Surrogate-model predictions

{"compound": "zirconium(IV) oxide", "space_group": "P42/nmc, no. 137", "system": "tantalum interstitial migration, tetragonal, 5+ charge state", "method": "ML-estimated DFT-r2SCAN", "migration barrier [eV]": 2.59}
{"compound": "zincblende gallium monophosphide", "space_group": "F-43m, no. 216", "system": "chlorine–silicon defect pair (Cl_i–Si_Ga)", "method": "surrogate DFT-HSE06", "E_bind (E_F at midgap, energy cost of separating the pair) [eV]": 0.64}
{"compound": "α-quartz silicon(IV) oxide", "system": "selenium–phosphorus defect pair (Se_O–P_Si)", "method": "ML-DFT-HSE06", "remark": "shallow levels aren't counted", "ε(1+/2+) − E_v [eV]": 0.11}
{"compound": "Ag", "space_group": "Fm-3m", "system": "In migration by the vacancy mechanism, fcc, on Ag's site, paired with a vacancy of Ag", "method": "ML-predicted DFT-r2SCAN", "migration barrier [eV]": 0.81}
{"compound": "wurtzite BeO", "space_group": "P63mc", "system": "S on O's site next to Sc on Be's site", "method": "ML-predicted DFT-HSE06", "remark": "shallow levels aren't counted", "ε(1+/2+) − E_v [eV]": 0.75}
{"compound": "Y2O3", "space_group": "Ia-3", "system": "Hf migration by the interstitial mechanism, bixbyite, charge +4", "method": "ML-estimated DFT-HSE06", "migration barrier [eV]": 2.03}
{"compound": "diindium trioxide", "space_group": "Ia-3, no. 206", "system": "tungsten interstitial migration, bixbyite, 1+ charge state", "method": "ML-predicted DFT-r2SCAN", "migration barrier [eV]": 1.48}
{"compound": "m-hafnium(IV) oxide", "system": "copper–fluorine defect pair (Cu_i–F_O)", "method": "ML-predicted DFT-HSE06", "remark": "shallow levels aren't counted", "ε(0/2+) − E_v [eV]": 4.49}